Calculated results with some random noise added

The C_O-La_Hf pair in monoclinic HfO2 in P21/c was studied in approximate HSE06, where its charge-conserving binding energy for C_O(0) + La_Hf(-1) → C_O–La_Hf(-1) equals 0.79 eV.

The Y_Ca-Y_Ca complex in fluorite CaF2 was studied in approximate HSE06, where its energy lowering upon pairing, Y_Ca(+1) + Y_Ca(+1) → Y_Ca–Y_Ca(+2) equals -0.7 eV.

Within approximate HSE06, B in interstitial configuration with charge -1 in bulk 2H-WSe2 is found to have a diffusion barrier (within the (0 0 1) plane) of 1.78 eV.

Within approximate r2SCAN, Cu atom at an interstitial site with charge 0 in SiGe, ordered as zinc blende (the real alloy is random) (unpaired electrons: 1) (remark: At the lowest form or the saddle a carrier is only weakly bound, and spreads over much of the supercell; The lowest form's or the saddle's largest moves, in the smaller cell and then in HSE06, add up to over 0.8 Å, so HSE06's value is less sure) is found to have a migration barrier (in all three dimensions) of 0.19 eV.

Within approximate HSE06, Te on Si's site next to Te on Si's site in diamond cubic Si in Fd-3m is found to have a binding energy (positive if they attract) (Te_Si(0) + Te_Si(0) → Te_Si–Te_Si(0)) of 0.93 eV.

The first-neighbour pair formed by substitutional F on the O site and one Y atom in place of a host Hf atom in HfZrO4 in Pc (an ordered alloy) was studied in approximate HSE06, where its binding energy of the complex formed via F_O(+1) + Y_Hf(0) → F_O–Y_Hf(+1) equals 0.19 eV.

A nearest-neighbor pair of magnesium substituting for aluminum and germanium replacing an aluminum atom in α-Al2O3 was studied in approximate HSE06 (remark: some electrons of Ge_Al–Mg_Al(-3) may be the host's own), where its pair binding energy (Ge_Al(-2) + Mg_Al(-1) → Ge_Al–Mg_Al(-3)) equals -0.23 eV.

One Cu atom in place of a host Zn atom paired with Li at an interstitial site at nearest-neighbour distance in wurtzite ZnO was studied in approximate HSE06, where its binding energy when E_F lies at the valence band's top equals -0.19 eV.

Within approximate HSE06, the C-on-N substitution immediately neighbouring the N-on-O substitution in Si2N2O in Cmc21 is found to have a binding energy when E_F lies at the valence band's top of 1.01 eV.

Interstitial Co in the +1 charge state in 4H-SiC (unpaired electrons: 2) was studied in approximate r2SCAN, where its migration barrier (within the (0 0 1) plane) equals 2.09 eV.

Within approximate HSE06, oxygen replacing a nitrogen atom paired with the nitrogen vacancy in beta-Si3N4 in P63/m (remark: O_N–v_N(+4) may not be converged; at or just beyond a band edge in HSE06) is found to have a transition level for +4/+2 relative to the VBM of 0.02 eV.

Within approximate HSE06, a single As atom replacing Ge paired with a vacant Ge site at nearest-neighbour distance in alpha-Ge is found to have a transition level above valence band (-1/-2) of 0.84 eV.

Within approximate HSE06, interstitial H next to interstitial H in antiferrodistortive SrTiO3 (remark: sensitive to the host's soft mode; the perfect host can distort, which the reference lacks; at or just beyond a band edge in HSE06) is found to have a transition level above valence band (+2/0) of 3.24 eV.

Within approximate HSE06, a complex of F at a N site and a vacant Ga site in wurtzite GaN is found to have a binding energy, neutral complex from neutral partners of 5.1 eV.

The H interstitial next to the K-on-Sn substitution in α-SnO was studied in approximate HSE06, where its binding energy (positive if they attract) (between neutral defects) equals 0.79 eV.

Ir-site Mn with an adjacent Ir vacancy in Ir in Fm-3m (fcc) was studied in approximate r2SCAN, where its migration enthalpy (in all three dimensions) equals 3.03 eV.

A complex of a Cl_O substitution and titanium substituting for gallium in beta-Ga2O3 in C2/m was studied in approximate HSE06, where its binding energy (positive if they attract) (between neutral defects) equals -0.23 eV.

An O interstitial in α-quartz SiO2 was studied in approximate HSE06, where its (0/-1) level measured from the valence band maximum equals 4.18 eV.

Within approximate HSE06, the Cl-on-O substitution in the first coordination shell of one H atom in an interstitial position in Cu2O in Pn-3m is found to have a +2/+1 level, VBM-referenced of 0.51 eV.

Within approximate HSE06, the Al-on-Y substitution in the first coordination shell of substitutional Al on the Y site in C-type Y2O3 is found to have a transition level above valence band (0/-1) of 5.45 eV.

Within approximate HSE06, the Li_Be-Li_Be pair in wurtzite BeO is found to have a ε(0/-1) referenced to the valence band edge of 0.88 eV.

B substituting for C next to Sn substituting for C in diamond was studied in approximate HSE06, where its E_B (neutral) equals 1.44 eV.

An extra, interstitial oxygen atom beside tantalum replacing a zirconium atom in monoclinic ZrO2 was studied in approximate HSE06 (remark: Ta_Zr–O_i(-2) is lower with its parts further apart), where its binding energy of the pair in charge state -2 equals 0.55 eV.

Re on Mo's site next to Se on S's site in molybdenite (MoS2) in P63/mmc was studied in approximate HSE06 (remark: the donor level of Re_Mo is probably too deep), where its neutral binding energy equals 0.24 eV.